These calculated values have been blurred a little, so none is exact

[approximate DFT-HSE06] m-HfO2, fluorine–titanium defect pair (F_O–Ti_Hf): association energy (positive means attraction) for F_O[+] + Ti_Hf[-] → (F_O-Ti_Hf)[0] = 0.74 eV
[approximate DFT-HSE06] 4H-SiC, magnesium–oxygen defect pair (Mg_Si–O_C) (remark: at or just beyond a band edge in HSE06): double donor level (2+/+) below Ec = 2.99 eV
[approximate DFT-HSE06] Ga1 N1, vacancy–fluorine defect pair (Vac_Ga–F_i) (remark: v_Ga–F_i can rearrange into a lower defect; F_i can rearrange into a lower defect): association energy (positive means attraction) for Vac_Ga[-] + F_i[-] → (Vac_Ga-F_i)[2-] = 1.54 eV
[approximate DFT-HSE06] sapphire (Al2O3), gallium–vacancy defect pair (Ga_Al–Vac_Al) (remark: Ga_Al–v_Al can rearrange into a lower defect): triple acceptor level (2-/3-) above Ev = 1.98 eV
[approximate DFT-HSE06] Hf1 O4 Zr1 [Pc, no. 7], lanthanum–tungsten defect pair (La_Hf–W_Hf), chemically ordered alloy: association energy (positive means attraction) for La_Hf[-] + W_Hf[-] → (La_Hf-W_Hf)[2-] = -0.41 eV